1. U₃O [P4/nmm]: ML-PBEsol bulk modulus K 167 GPa
2. SrZrBi [P4/nmm]: ML-r2SCAN+rVV10, quasi-harmonic to first order r2SCAN-calculated average linear thermal expansivity at T = 300 K 11.4 10⁻⁶/K
3. La7GaNi8 [Aea2], (100) surface: ML-RPBE E_ad of H using RPBE -0.58 eV
4. Zr₂Fe₃Si [Cmcm]: ML-r2SCAN room-temperature resistivity 42.2 uOhm cm
5. film of MgWO₄(110) on AgLaOS(102): ML-r2SCAN+rVV10 with HSE06 band edges valence band offset ΔE_v (positive if lower in AgLaOS) -2.89 eV
6. ordered Hf₀.₄Zr₀.₆PO₄ [Pbam]: ML-r2SCAN+U electron band mass 7.7 m0
7. ordered Mg₀.₂Zn₀.₈S [P3m1], Li incorporated on the Zn sublattice: ML-r2SCAN with HSE06 band edges (remark: further charges may be stable) (0/−) thermodynamic transition level above the valence band edge 0.41 eV
8. CsKNa6Mo4O16 [Pmc21]: ML-r2SCAN heat of formation -2.24 eV/atom
9. NOF₃ [R3m], (011̄8) surface, from the bulk band edges: ML-HSE06 ionization potential 10.58 eV
10. SiAsTeSe glass (atomic ratio Si:As:Te:Se = 2:3:91:4): ML-r2SCAN+D3 (remark: a learned potential made the glass) energy of formation (E_form) 0.11 eV/atom
11. Rb₂BaSrZr₂O₇ [P1]: ML-r2SCAN heat of formation -3.08 eV/atom
12. BiNbO₄ [P1̄], (1 0 0) surface: ML-r2SCAN ionization potential 6.44 eV
13. CuPdRh₂ [P3̄m1]: ML-r2SCAN room-temperature resistivity 9.2 uOhm cm
14. TiN(110) contact to 1L WSSe (S side down): ML-r2SCAN+rVV10 ideal work of separation (unrelaxed) 1.18 J/m²
15. Sn(100) deposited on BaSO₄(001): ML-r2SCAN+rVV10 with HSE06 band edges E_c − E_F at the interface 4.18 eV
16. AgDy₃Sb₂Se₂ [P4̄m2]: ML-HSE06+D3 (remark: 4f levels left out) predicted band gap E_g 0.05 eV
17. Cs2Tl4Zn3Hg6Te12 [Ibam]: ML-r2SCAN and r2SCAN+rVV10 electronic part of the relative permittivity (ε_el) 9.6
18. amorphous Co35B32P18Sr15: ML-r2SCAN (remark: a learned potential made the glass) gravimetric density 5.12 g/cm3
19. Cu(100) contact to 1L WSe₂: ML-r2SCAN+rVV10 with HSE06 band edges (remark: this method failed a lab check) E_c − E_F at the interface 0.71 eV
20. MnAs(101̄0)/bcc W(110) interface, coincidence cell 2: ML-r2SCAN+rVV10 (remark: this method failed a lab check) ideal work of separation 3.14 J/m²
21. 6H-SiC(0001̄) with a NiSb₂ overlayer: ML-r2SCAN with HSE06 band edges (remark: this method failed a lab check) E_c − E_F at the interface 1.27 eV
22. InB [P1̄], (1 0 1̄) surface: ML-r2SCAN E_surf 0.47 J/m²
23. Mn₁₂Cu₃Ni₃P₈Se₁₆ [P4̄]: ML-r2SCAN heat of formation -0.56 eV/atom
24. BaLa [P4/nmm]: ML-r2SCAN bulk modulus K 13.1 GPa